AuPt2SrB (P4mm) was studied in ML-r2SCAN meta-GGA, where its resistivity at 300 K equals 8.8 μΩ cm.

Within ML-RPBE, a (611)-oriented surface of SrO (I-43d) is found to have an adsorption energy of NH by RPBE of 1.28 eV.